Formula	Symmetry	Case	Method	Result
Y2ErS3Br3	No. 2	(001) surface	ML-r2SCAN	direction-averaged surface stress (tensile positive) 0.04 N/m
CrNi12Y3	No. 123	-	ML-r2SCAN	ρλ along the most favorable axis 16.1 ×10⁻¹⁶ Ω m²
TiMnInSn	No. 156	-	ML-r2SCAN	spectral width of the hyperbolic regime 0.000 eV
V(AsO4)F	No. 13	-	ML-r²SCAN+U	maximum local spin magnetic moment μ_spin within a sphere 0.76 μ_B